Values estimated by a neural network for known or invented materials (not calculations):

compound	space group	case	method	remark	result
low-pressure magnesium boron nitride	-	neutral N vacancy (V_N), N-rich	ML-DFT-r2SCAN	-	defect formation energy 3.7 eV
interface between crystalline Zr3Ti and amorphous Al2O3	-	-	ML-DFT-r2SCAN	a learned potential made the glass; this method failed a lab check	effective work function 3.6 eV
NbW5Mo6	Immm	-	ML-DFT-r2SCAN	-	energy of formation 0.0 eV/atom
Mn	P4132	dilute Ga solute	ML-DFT-r2SCAN	-	heat of solution from its element -0.6 eV